| Compound | Symmetry | System | Method | Remark | Result |
|---|---|---|---|---|---|
| TiSn₂Se₆ | C2/m | - | ML-r²SCAN+rVV10 | - | E_coh 3.79 eV/atom |
| FrK₃Se₂ | Pmc2₁ | at 300 K | ML-r²SCAN+rVV10 | - | median free path of the heat carriers 9.7 nm |
| K₆Rb₂Sr₃Cl₁₄ | Pbam | - | ML-r²SCAN+rVV10 | - | me* along c 0.44 m0 |
| Gd3MgW3O13 | P1 | - | ML-r²SCAN+U | - | integrated IR intensity (strongest peak) 1952 km/mol |
| C₈H₈BrNO | P1̄ | - | ML-r²SCAN+rVV10 | - | DOS effective mass m*_DOS (holes) 7.0 m0 |
| ZrCo₄Zn₈ | I4/mmm | - | ML-r2SCAN | - | imaginary dielectric function ε2 (interband only) at 1.5 eV 23.4 |
| non-crystalline HfO₂–GeO₂ (60 mol% HfO₂, 40 mol% GeO₂) | - | - | ML-r²SCAN with HSE06's shift | a learned potential made the glass; this method failed a lab check | optical constant n at 633 nm 1.951 |
| NaLiGa₂C₂ | P6₃/mmc | - | ML-r2SCAN | - | predicted smallest valence-to-conduction band separation at the same k-point 1.14 eV |